MgAu2In [Pmmn] was studied in ML-r2SCAN, where its rigidity modulus equals 24.9 GPa.
Within ML-r2SCAN, Sc2Zn4Sn6B3W2 [P63/mmc] is found to have a rigidity modulus of 66 GPa.
BaLaMn2Te5 [Im-3] was studied in ML-r2SCAN+rVV10, where its rigidity modulus equals 15.8 GPa.
Within ML-r2SCAN+rVV10, BiIn2CrS6 [Cm] is found to have a rigidity modulus of 21.9 GPa.
Au(O2)Br [C2221] was studied in ML-r2SCAN+rVV10, where its rigidity modulus equals 13.9 GPa.
Within ML-r2SCAN+rVV10, Cd11Si2Te11 [Pmm2] is found to have a rigidity modulus of 13.2 GPa.
Ni2Ce4Cl [R-3m] was studied in ML-r2SCAN+rVV10, where its rigidity modulus equals 17.4 GPa.
Within ML-r2SCAN, BaSr2Ag2Sn2 [R-3m] is found to have a rigidity modulus of 21.2 GPa.